A fitted model's guesses for real and hypothetical materials (not calculations).

When a Pd(111) coating on W5Si3(101) (W5Si3 structure) is calculated with ML-r²SCAN+rVV10 (remark: this method failed a lab check), the work of separation (WoS) is 4.5 J/m2.
When a film of SiC2N4(100) on Au(111) is calculated with ML-r²SCAN+rVV10 (remark: this method failed a lab check), the work of interfacial separation is 1.0 J/m2.
When the (11-20) surface of SrMg3Ir2 [P6/mmm] is calculated with ML-PBEsol, the workfunction is 3.4 eV.
When a (10-1)-oriented surface of Sr2DyMoO6 (strontium dysprosium molybdenum oxide) [P2_1/c, no. 14] (from the bulk band edges) is calculated with ML-r2SCAN (remark: 4f levels left out), the ionization potential (IP) is 3.9 eV.
When NbVS2 (niobium vanadium sulfide) [Pnma, no. 62] is calculated with ML-r²SCAN+rVV10, the incompressibility is 137 GPa.
When the trigonal La2O3(0001)/Bi2O2Se(103) heterojunction, coincidence cell 2 is calculated with ML-r²SCAN+rVV10 with HSE06 band edges, the barrier height for holes going from La2O3 to Bi2O2Se is -1.4 eV.
We ran ML-r2SCAN on Ag6TiVSe8 (silver titanium vanadium selenide) [P-4m2, no. 115] and found that its plasma energy ħω_p is 1.4 eV.
When a (0001)-oriented surface of Nb3Fe4NiB13 (niobium iron nickel boride) [P6/mmm, no. 191] is calculated with ML-RPBE, the ΔE_ads(CO) at the RPBE level is -1.5 eV.
When Cu5Ga2S7 (copper gallium sulfide) [C2, no. 5] is calculated with ML-PBEsol, the incompressibility is 89 GPa.
When a film of Pd2Si(0001) on Cu2CdSiSe4(010) is calculated with ML-r²SCAN+rVV10 (remark: this method failed a lab check), the work of interfacial separation is 1.1 J/m2.
We ran ML-r2SCAN on a (010)-oriented surface of Fe-Ta-Mg compound Fe2TaMg [Cm, no. 8] and found that its specific surface energy is 2.0 J/m2.
When Zr3Zn2O [P4132] is calculated with ML-r2SCAN, the estimated band gap is 0.0 eV.